Surrogate-model predictions for possibly hypothetical materials

Formula	Space group	Case	Functional	Result
YLa2O3ClF2	P4/nmm, no. 129	(201) surface	ML-r²SCAN+rVV10	surface energy γ 0.9 J/m^2
Gd4BaSi3O13	P63, no. 173	-	ML-DFT-r2SCAN	static dielectric constant 15